According to ML-r²SCAN+rVV10, a Ni(100)/MnAl(001) junction has a contact potential of 1.03 eV. At the ML-r²SCAN+rVV10 level, CaClO₃ScSr in P4/nmm shows a mean sound velocity vm of 3.66 km s⁻¹. At the ML-r2SCAN level, O₁₃S₄Sr in Pnnm shows a band gap Eg neglecting spin-orbit coupling (r2SCAN) of 6.04 eV. According to ML-r²SCAN+rVV10, F-43m CdTe(110) on Pnma Ba3GeO(010) has an interface dipole of 2.23 eV. According to ML-HSE06, a N atom occupying an O lattice site in Ba₃O₆PtZn in R-3c (remark: further charges may be stable) has a (0/-) acceptor level below the conduction band of 2.43 eV. According to ML-r²SCAN + SOC, Si12H12O7 in Pnnm has a SOC-induced valence-band spin splitting of 0.00 meV. At the ML-r²SCAN+rVV10 level, AsInSeZn in R3m (at 300 K) shows a frequency below which phonons contribute 50% of κL of 36.8 cm^-1. According to ML-r2SCAN, V14Zn4Ag in P21/c has a mass density of 6.94 g cm⁻³. According to ML-r2SCAN, GeY₂Zn₃ in Pmm2 has a Poisson's ratio ν of 0.228. According to ML-r²SCAN+rVV10, LaTl5SnBi in Cm has a reflectivity for light of wavelength 550 nm of 69.1 %. At the ML-r2SCAN level, Cd₃In₉S₁₆ in R3m shows a minimum unscreened plasma frequency of 2.02 eV. At the ML-r²SCAN+U level, AgMg₂MoO₆ in P1 (at 300 K) shows a median phonon lifetime (heat-carrying modes) of 6.2 ps.